# Output of a DFT surrogate for possibly hypothetical materials

crystal  space group  theory  D_calc [g/cm³]
AgMnI3  R-3, #148  ML-r2SCAN+U  5.46